{"formula": "Ca3Al3NbSi2O14", "sg": "#150", "case": "point defect Ni_Al, defect formation energy minimized over growth conditions", "xc": "ML-r2SCAN with HSE06 band edges", "remark": "further charges may be stable", "defect formation energy with EF halfway between the VBM and CBM [eV]": 0.72}
{"formula": "MoS2", "sg": "#194", "case": "point defect N_S", "xc": "an ML model of the study of a defect (r2SCAN+rVV10, against HSE06's band edges)", "remark": "further charges may be stable", "E_f(defect) at EF = (EV + EC)/2 for the most favorable chemical potentials [eV]": 1.11}
{"formula": "BaSrPbSi3O9", "sg": "P-1", "case": "Pb vacancy, in the growth that favours it most", "xc": "ML-r2SCAN with HSE06 band edges", "remark": "further charges may be stable", "defect formation energy with EF halfway between the VBM and CBM [eV]": 1.53}
{"formula": "LaMg3Bi3", "sg": "#148", "case": "point defect Sn_La, defect formation energy minimized over growth conditions", "xc": "ML-r2SCAN+rVV10 with HSE06 band edges", "remark": "further charges may be stable", "defect formation energy with EF halfway between the VBM and CBM [eV]": 0.88}
{"formula": "Pb3TiO5", "sg": "#4", "case": "point defect Si_i", "xc": "an ML model of the study of a defect (r2SCAN, against HSE06's band edges)", "remark": "further charges may be stable", "E_f(defect) at EF = (EV + EC)/2 for the most favorable chemical potentials [eV]": 2.72}
{"formula": "Sn3GeO8", "sg": "Immm", "case": "interstitial Mg", "xc": "an ML model of the study of a defect (r2SCAN, against HSE06's band edges)", "remark": "further charges may be stable", "E_f(defect) at EF = (EV + EC)/2 for the most favorable chemical potentials [eV]": -0.36}
{"formula": "LiBeN", "sg": "#14", "case": "point defect Si_N, defect formation energy minimized over growth conditions", "xc": "ML-r2SCAN with HSE06 band edges", "remark": "further charges may be stable", "defect formation energy with EF halfway between the VBM and CBM [eV]": 4.34}
{"formula": "Hg2OS", "sg": "#14", "case": "point defect S_Hg, defect formation energy minimized over growth conditions", "xc": "ML-r2SCAN+rVV10 with HSE06 band edges", "remark": "further charges may be stable", "defect formation energy with EF halfway between the VBM and CBM [eV]": 1.50}